Output of a DFT surrogate for possibly hypothetical materials (not simulated directly).

According to ML-r2SCAN+rVV10, Sb(0001)/MgO(001) (rock salt type) (remark: this method failed a lab check) has a work of separation of 0.31 J m-2.